K4Ba2MnSbS8 in C2/m, (131) surface by ML-r²SCAN -> E_vac − E_VBM 4.05 eV
Fe2SiS4 in P-42m, No. 111, (110) face by ML-r²SCAN -> E_vac − E_VBM 5.54 eV
NaBiHf2O6 in R3, No. 146, (2-1-13) face by ML-r²SCAN -> E_vac − E_VBM 5.66 eV
BaLa2Ta2N6 in I4/mmm, No. 139, (001) face by ML-r²SCAN -> E_vac − E_VBM 1.68 eV
CdGa18P18S in P1, No. 1, (001) face by ML-r²SCAN -> E_vac − E_VBM 5.45 eV
CdMo4S8 in P6_3/mmc, No. 194, (10-10) face by ML-r²SCAN -> E_vac − E_VBM 4.89 eV
AgAlTi2O6 in Pmc21, (100) surface by ML-r2SCAN+rVV10 -> E_vac − E_VBM 6.06 eV
Pb4Sn2Ta2O13 in C222_1, No. 20, (110) face by ML-r²SCAN -> E_vac − E_VBM 5.59 eV
KNa2PO2S2 in C2, No. 5, (11-1) face by ML-r²SCAN -> E_vac − E_VBM 4.58 eV
Cs3HgF6 in R-3, No. 148, (14-50) face by ML-r²SCAN -> E_vac − E_VBM 5.77 eV
LaCuSnSe2S in Cmcm, No. 63, (001) face by ML-r²SCAN -> E_vac − E_VBM 5.08 eV
Tl2Te5O13 in P-1, No. 2, (110) face by ML-r²SCAN -> E_vac − E_VBM 6.29 eV
Sn2Ga2O7 in P-1, No. 2, (-111) face by ML-r²SCAN -> E_vac − E_VBM 7.48 eV
Mn2InSbO6 in R3, (11-23) surface by ML-r2SCAN+U+rVV10 -> E_vac − E_VBM 5.33 eV
Ca6ZrS8 in Fm-3m, No. 225, (100) face by ML-r²SCAN -> E_vac − E_VBM 5.28 eV
GaAl4Sb5 in I-4, (100) surface by ML-r²SCAN -> E_vac − E_VBM 5.00 eV